# Estimates from a network trained on simulations (not simulated directly)

Ni4OCl6 (P63mc, #186)
functional: ML-HSE06 hybrid DFT
electronic contribution to the dielectric constant: 3.74

calcium manganate (R-3, #148)
functional: ML-HSE06 hybrid DFT
electronic contribution to the dielectric constant: 4.86

Na2Mg3Al4SiP8 (P-421m, #113)
functional: ML-r2SCAN meta-GGA
electronic contribution to the dielectric constant: 6.87

Pb5Hf4ZrO15 (R-3, #148)
functional: ML-HSE06 hybrid DFT
electronic contribution to the dielectric constant: 5.12